Crystal	Method	Remark	Estimated Tauc gap [eV]
amorphous Nb₀.₄₇Ta₀.₃₃Ti₀.₁₃Si₀.₀₇O₂.₄	ML-r2SCAN with HSE06's shift	a learned potential made the glass; this method failed a lab check	4.26
amorphous Hf81Al11Ti8 oxide	ML-r2SCAN with HSE06's shift	a learned potential made the glass; this method failed a lab check	4.43
amorphous Ti33Nb24Ge23Te20 oxide	ML-r2SCAN with HSE06's shift	a learned potential made the glass; this method failed a lab check	3.97
amorphous Ti₀.₆₈Pb₀.₃₂O₁.₆₈	ML-r2SCAN with HSE06's shift	a learned potential made the glass; this method failed a lab check	3.62
amorphous Zn61S10Se21Te8	ML-r2SCAN with HSE06's shift	a learned potential made the glass; this method failed a lab check	1.78
amorphous Al₀.₉₁Zr₀.₀₉Ox	ML-r2SCAN with HSE06's shift	a learned potential made the glass; this method failed a lab check	5.67
amorphous Ge₀.₅₁Te₀.₁₉Se₀.₁₇Si₀.₁₃	ML-r2SCAN with HSE06's shift	a learned potential made the glass; this method failed a lab check	0.61
amorphous Al₀.₇₇Sn₀.₁₆P₀.₀₇	ML-r2SCAN with HSE06's shift	a learned potential made the glass; this method failed a lab check	1.59
amorphous Se₀.₅₆Ga₀.₂₉As₀.₁₅	ML-r2SCAN with HSE06's shift	a learned potential made the glass; this method failed a lab check	1.64
amorphous Sb46S37Te17	ML-r2SCAN with HSE06's shift	a learned potential made the glass; this method failed a lab check	0.93
amorphous Nb66Ta34 oxide	ML-r2SCAN with HSE06's shift	a learned potential made the glass; this method failed a lab check	4.22
amorphous Hf₀.₅₂Ta₀.₄₈O₂.₂₄	ML-r2SCAN with HSE06's shift	a learned potential made the glass; this method failed a lab check	4.84
amorphous Ta59Al25Hf16 oxide	ML-r2SCAN with HSE06's shift	a learned potential made the glass; this method failed a lab check	4.82
amorphous Ni₀.₄₇Ga₀.₄₂Se₀.₁₁	ML-r2SCAN with HSE06's shift	a learned potential made the glass; this method failed a lab check	2.38
amorphous Se₀.₇₆Sb₀.₁₉As₀.₀₅	ML-r2SCAN with HSE06's shift	a learned potential made the glass; this method failed a lab check	1.26
amorphous Te₀.₆₁Sb₀.₃₉	ML-r2SCAN with HSE06's shift	a learned potential made the glass; this method failed a lab check	0.65
amorphous Si₀.₃₃Te₀.₃₁Sb₀.₂₂Se₀.₁₄	ML-r2SCAN with HSE06's shift	a learned potential made the glass; this method failed a lab check	0.93
amorphous titanium magnesium yttrium aluminum oxynitride (Ti₀.₄₇Mg₀.₂₆Y₀.₁₅Al₀.₁₂O₀.₆₄₂N₀.₆₄₂)	ML-r2SCAN with HSE06's shift	a learned potential made the glass; this method failed a lab check	3.23
amorphous Ge₀.₆₉Te₀.₁₆S₀.₁₅	ML-r2SCAN with HSE06's shift	a learned potential made the glass; this method failed a lab check	0.36
amorphous Zr65Ta23Lu12 oxide	ML-r2SCAN with HSE06's shift	a learned potential made the glass; this method failed a lab check	4.92
amorphous Hf45Co36Al19 oxide	ML-r2SCAN with HSE06's shift	a learned potential made the glass; this method failed a lab check	4.28
amorphous calcium silicon aluminum oxynitride (Ca₀.₅₁Si₀.₃₇Al₀.₁₂O₀.₈₂₂N₀.₄₀₅)	ML-r2SCAN with HSE06's shift	a learned potential made the glass; this method failed a lab check	4.59
amorphous S69Ge16P15 oxide	ML-r2SCAN with HSE06's shift	a learned potential made the glass; this method failed a lab check	5.52
amorphous As₀.₃₇S₀.₃₅La₀.₂₈	ML-r2SCAN with HSE06's shift	a learned potential made the glass; this method failed a lab check	1.83